Properties predicted by machine learning for real and hypothetical materials.

Calculations on monolayer ZrSe2 on RhTe2 with ML-r²SCAN+rVV10 yield an unrelaxed interfacial cleavage energy of 0.30 J m⁻².

With ML-r²SCAN+rVV10, we obtain for monolayer PtS2 on Fe(100) an unrelaxed interfacial cleavage energy of 3.29 J m⁻².

Calculations on a Ta₂Se contact to GaSe monolayer with ML-r²SCAN+rVV10 yield an unrelaxed interfacial cleavage energy of 0.28 J m⁻².

Calculations on a NiAl (110) contact to h-BN monolayer with ML-r²SCAN+rVV10 yield an unrelaxed interfacial cleavage energy of 0.30 J m⁻².

With ML-r²SCAN+rVV10, we obtain for a Nb₂CS₂ contact to WSSe monolayer (S side down) an unrelaxed interfacial cleavage energy of 0.34 J m⁻².

With ML-r²SCAN+rVV10, we obtain for a RhTe₂ contact to MoSe₂ monolayer an unrelaxed interfacial cleavage energy of 0.33 J m⁻².

Calculations on a CoSi₂ (111) contact to WSSe monolayer (Se side down) with ML-r²SCAN+rVV10 yield an unrelaxed interfacial cleavage energy of 0.37 J m⁻².

Calculations on monolayer PdSe2 on Al(100) with ML-r²SCAN+rVV10 yield an unrelaxed interfacial cleavage energy of 3.68 J m⁻².